Properties predicted by machine learning (not simulated directly)

Calculations on ErOF (space group P3m1) with ML-r²SCAN+rVV10 yield an average elastic wave velocity vm of 3.20 km s⁻¹.